Estimated by a model fitted to DFT

TmTl(111)/tetragonal hafnium oxide (100)
functional: ML-predicted r2SCAN+rVV10
remark: this method failed a lab check: work of separation
work of separation: 1.74 J/m²

dimolybdenum carbide (010)/ruthenium dioxide (101)
functional: ML-predicted r2SCAN+rVV10
work of separation: 3.88 J/m²

zirconium monosulfide (001)/orthorhombic bismuth vanadate (010)
functional: ML-predicted r2SCAN+rVV10
remark: this method failed a lab check: work of separation
work of separation: 1.44 J/m²

potassium(110)/lanthanum oxyorthosilicate (010)
functional: ML-predicted r2SCAN+rVV10
remark: this method failed a lab check: work of separation
work of separation: 0.55 J/m²

niobium phosphide (001)/tin(101)
functional: ML-predicted r2SCAN+rVV10
work of separation: 2.95 J/m²

V$_{6}$Si$_{5}$(011)/Ba$_{3}$As$_{2}$O$_{8}$(01$\bar{1}$2)
functional: ML-predicted r2SCAN+rVV10
remark: this method failed a lab check: work of separation
work of separation: 1.02 J/m²

ditantalum boride (101)/copper dialuminide (101)
functional: ML-predicted r2SCAN+rVV10
work of separation: 4.66 J/m²

Ru$_{5}$Si$_{3}$(010)/ZrMo$_{2}$(100)
functional: ML-predicted r2SCAN+rVV10
work of separation: 5.14 J/m²

Pm-3m ZrRh3(110) on Fm-3m Au(100)
functional: ML-predicted r2SCAN+rVV10
work of separation: 3.58 J/m²

tantalum diantimonide (20$\bar{1}$)/MnPd(001)
functional: ML-predicted r2SCAN+rVV10
work of separation: 2.59 J/m²

Pd$_{3}$Sn(111)/ZrNi$_{3}$(10$\bar{1}$1)
functional: ML-predicted r2SCAN+rVV10
work of separation: 3.42 J/m²

TaNi$_{3}$(010)/indium monoselenide (0001) (P6$_{3}$/mmc)
functional: ML-predicted r2SCAN+rVV10
remark: this method failed a lab check: work of separation
work of separation: 1.55 J/m²